crystal	functional	remark	electron barrier [eV]
fcc Au(111)/orthorhombic Ca3GeO(110)	ML-r2SCAN+rVV10 with HSE06 band edges	this method failed a lab check	0.80
P21/c Pt5Se4(001) on Cmcm SnSe(010)	ML-r2SCAN+rVV10 with HSE06 band edges	this method failed a lab check	0.44
orthorhombic PtSi(011)/trigonal CaIr2P2(10-10)	ML-r2SCAN+rVV10 with HSE06 band edges	this method failed a lab check	0.42
fcc Au(111)/cubic SiGe(110)	ML-r2SCAN+rVV10 with HSE06 band edges	this method failed a lab check	0.82
tetragonal Ti5Si4(001)/monoclinic Ga2O3(100), fit 2	ML-r2SCAN+rVV10 with HSE06 band edges	this method failed a lab check	0.13
rhombohedral Sb(0001)/cubic ZnGa2O4(100)	ML-r2SCAN+rVV10 with HSE06 band edges	this method failed a lab check	0.41
tetragonal WSi2(110)/cubic CaO(100)	ML-r2SCAN+rVV10 with HSE06 band edges	this method failed a lab check	2.16
cubic ScPt3(100)/cubic ZnSe(110)	ML-r2SCAN+rVV10 with HSE06 band edges	this method failed a lab check	0.80
fcc Rh(111)/pyroxene-type BiGaO3(100), fit 2	ML-r2SCAN+rVV10 with HSE06 band edges	this method failed a lab check	0.93
hexagonal NbSi2(0001)/trigonal HfS2(0001)	ML-r2SCAN+rVV10 with HSE06 band edges	this method failed a lab check	0.26
cubic ZrMo2(110)/trigonal La2O3(01-11)	ML-r2SCAN+rVV10 with HSE06 band edges	this method failed a lab check	1.31
monoclinic Ni3Sn4(20-1)/orthorhombic HfGeTe4(010)	ML-r2SCAN+rVV10 with HSE06 band edges	this method failed a lab check	0.41
Fm-3m Pt(110) on Fm-3m MgSe(100)	ML-r2SCAN+rVV10 with HSE06 band edges	this method failed a lab check	0.92
tetragonal TaAs(001)/tetragonal Zr3GeO8(001)	ML-r2SCAN+rVV10 with HSE06 band edges	this method failed a lab check	1.21
tetragonal Mo5Si3(100)/orthorhombic YCuS2(100)	ML-r2SCAN+rVV10 with HSE06 band edges	this method failed a lab check	0.92
hexagonal Zr(0001)/tetragonal SnF4(001), fit 2	ML-r2SCAN+rVV10 with HSE06 band edges	this method failed a lab check	0.03
hexagonal Zr(10-11)/tetragonal ZrO2(001)	ML-r2SCAN+rVV10 with HSE06 band edges	this method failed a lab check	0.88
cubic V3Sn(110)/monoclinic GaTe(20-1)	ML-r2SCAN+rVV10 with HSE06 band edges	this method failed a lab check	1.18
L21 Co2FeAl(110)/cubic Cu3VS4(100)	ML-r2SCAN+rVV10 with HSE06 band edges	this method failed a lab check	0.80
tetragonal TiAl3(101)/trigonal Mg4Ta2O9(0001)	ML-r2SCAN+rVV10 with HSE06 band edges	this method failed a lab check	1.18
B2 ErMg(100)/rhombohedral Ba2BiSbO6(11-20)	ML-r2SCAN+rVV10 with HSE06 band edges	this method failed a lab check; 4f levels left out	0.55
β-Mo2N(001)/cubic CaS(100)	ML-r2SCAN+rVV10 with HSE06 band edges	this method failed a lab check	0.52
fluorite-type PtIn2(111)/cubic CuCl(110)	ML-r2SCAN+rVV10 with HSE06 band edges	this method failed a lab check	1.36
fcc Al(100)/cubic BaO(100)	ML-r2SCAN+rVV10 with HSE06 band edges	this method failed a lab check	0.41